Rough figures, taken from calculations and perturbed at random

approximate HSE06 hybrid DFT run on 4H-SiC in P63mc, Cl on C's site next to N on C's site finished: trap level E_t − E_v (0/-) = 3.21 eV
approximate HSE06 hybrid DFT run on α-quartz O2Si, nearest-neighbor C_O–Cu_i pair finished: trap level E_t − E_v (2+/+) = 0.78 eV
approximate HSE06 hybrid DFT run on corundum (Al2O3), nearest-neighbor Ca_Al–Mg_Al pair finished: trap level E_t − E_v (0/-) = 1.24 eV
approximate HSE06 hybrid DFT run on monoclinic HfO2 in P21/c, Ca on Hf's site next to W on Hf's site finished: trap level E_t − E_v (-/2-) = 3.95 eV
approximate HSE06 hybrid DFT run on β-Ga2O3 in C2/m, nearest-neighbor Be_Ga–Li_Ga pair (remark: the host may rearrange around Be_Ga–Li_Ga(+1)) finished: trap level E_t − E_v (+/0) = 0.75 eV
approximate HSE06 hybrid DFT run on Si-I, nearest-neighbor Sb_Si–Te_Si pair finished: trap level E_t − E_v (3+/2+) = 0.12 eV